Estimated by a model fitted to DFT

P63mc CuI(10-10) on Pnma BiF3(100) by ML-predicted r2SCAN+rVV10 => W_sep 0.4 J m-2
P63/mmc Tm(0001) on Pbam Ru5Si3(110) by ML-predicted r2SCAN+rVV10 => W_sep 4.3 J m-2
I4/mcm Mo5Ge3(100) on F-43m BAs(110) by ML-predicted r2SCAN+rVV10 (remark: this method failed a lab check: work of separation) => W_sep 1.6 J m-2
RbAu(110)/CuFeO2(01-12) junction by ML-predicted r2SCAN+rVV10 => W_sep 0.8 J m-2
Mo2C(111)/AuZn(100) junction by ML-predicted r2SCAN+rVV10 => W_sep 3.5 J m-2
Pm-3m TaIr3(111) on R-3m Bi2Te2Se(0001) by ML-predicted r2SCAN+rVV10 (remark: this method failed a lab check: work of separation) => W_sep 1.6 J m-2
ZrS(001)/MoB(001) junction by ML-predicted r2SCAN+rVV10 => W_sep 2.1 J m-2
LaRh2(110)/HoS(100) junction by ML-predicted r2SCAN+rVV10 => W_sep 2.2 J m-2
Sn(100)/SrP(10-10) junction by ML-predicted r2SCAN+rVV10 (remark: this method failed a lab check: work of separation) => W_sep 1.2 J m-2
CdP2(110)/CdCN2(11-20) junction by ML-predicted r2SCAN+rVV10 => W_sep 1 J m-2
NaF(100)/CdZnTe2(001) [zincblende (100)] junction by ML-predicted r2SCAN+rVV10 => W_sep 0.4 J m-2
Fe(110)/YPt3(110) junction by ML-predicted r2SCAN+rVV10 => W_sep 4.5 J m-2
P63/mmc Ru(10-10) on Pm-3m RuAl(110) by ML-predicted r2SCAN+rVV10 => W_sep 4.8 J m-2
P63/mmc Zr3Al3C5(0001) on P3121 AlAsO4(0001) by ML-predicted r2SCAN+rVV10 (remark: this method failed a lab check: work of separation) => W_sep 3.1 J m-2
Nb3B2(110)/HoTl(110) junction by ML-predicted r2SCAN+rVV10 => W_sep 3.2 J m-2
HoMg(100)/Nb5Ge3(110) junction by ML-predicted r2SCAN+rVV10 => W_sep 3.2 J m-2
ZnTe(110)/TlSbTe2(10-14) junction by ML-predicted r2SCAN+rVV10 => W_sep 0.5 J m-2
R-3m Bi2Te2Se(0001) on F-43m InAs(110) by ML-predicted r2SCAN+rVV10 => W_sep 0.2 J m-2
TlCl(110)/cubic ZnS(110) junction by ML-predicted r2SCAN+rVV10 => W_sep 0.6 J m-2
Fd-3m ZrMo2(110) on Fdd2 Sr3P4(010) by ML-predicted r2SCAN+rVV10 (remark: this method failed a lab check: work of separation) => W_sep 2.6 J m-2
Ba2Nb5O9(001)/La2O2S(0001) junction by ML-predicted r2SCAN+rVV10 (remark: this method failed a lab check: work of separation) => W_sep 1 J m-2
Fm-3m Co2FeAl(110) on Pnma ZrPtGe(001) by ML-predicted r2SCAN+rVV10 => W_sep 3.6 J m-2
Pt2B(0001)/Cu3Al(001) junction by ML-predicted r2SCAN+rVV10 => W_sep 3.8 J m-2
P2/c Lu2WO6(100) on R-3c InF3(01-12) by ML-predicted r2SCAN+rVV10 => W_sep 1.8 J m-2
ZrTe(10-10)/Cu2HgGeS4(001) junction by ML-predicted r2SCAN+rVV10 (remark: this method failed a lab check: work of separation) => W_sep 0.5 J m-2
Fm-3m Cu(111) on Fd-3m Pd13Te3(111) by ML-predicted r2SCAN+rVV10 => W_sep 2.9 J m-2
PdCoO2(01-12)/Pt2Ge3(100) junction by ML-predicted r2SCAN+rVV10 => W_sep 2.1 J m-2
Cu(111)/Ti2C(110) junction by ML-predicted r2SCAN+rVV10 => W_sep 3.5 J m-2
Y5Ge3(0001)/V6C5(0001) junction by ML-predicted r2SCAN+rVV10 => W_sep 3.5 J m-2
Fm-3m ScS(100) on Pm-3m LaZn(100) by ML-predicted r2SCAN+rVV10 => W_sep 1.6 J m-2
Nb3Se4(11-20)/Pb(100) junction by ML-predicted r2SCAN+rVV10 => W_sep 0.7 J m-2
Im-3m Fe(100) on F-43m SiC(100) by ML-predicted r2SCAN+rVV10 (remark: this method failed a lab check: work of separation) => W_sep 6 J m-2